Surrogate-model predictions

Formula, Symmetry, Case, Theory, Remark, Result
Al2O3, C2/m, "interstitial arsenic diffusion, θ-phase, charge +1", ML-predicted r2SCAN, -, hopping barrier for long-range diffusion 0.43 eV
m-HfO2, -, Si_Hf-Fe_i pair, surrogate HSE06, shallow levels aren't counted, position of the +4/+3 level above the VBM 1.01 eV
rutile GeO2, P42/mnm, Sn atom occupying a Ge site next to interstitial H, estimated HSE06, -, binding energy (positive if they attract) (Sn_Ge(0) + H_i(+1) → Sn_Ge–H_i(+1)) 0.01 eV
hexagonal La2O3, -, Se on O's site next to interstitial H, estimated HSE06, shallow levels aren't counted, energy of the +3/+1 transition above the valence band top 1.52 eV